A fitted model's guesses for real and hypothetical materials:

Calculations on TiN(001) on ZrO2(−111) (baddeleyite structure) with ML-r²SCAN+rVV10 with HSE06 band edges yield an electron barrier of 0.95 eV.
Calculations on a Pt₃Sn(111) coating on cuprite-type Cu₂O(111) with ML-r²SCAN+rVV10 with HSE06 band edges yield an electron barrier of 1.16 eV.
Calculations on a Sr(111) coating on zircon-type ZrSiO₄(101) with ML-r²SCAN+rVV10 with HSE06 band edges yield an electron barrier of 1.52 eV.
Calculations on W(110) on Ga2O3(01−12) (corundum structure) with ML-r²SCAN+rVV10 with HSE06 band edges yield an electron barrier of 0.86 eV.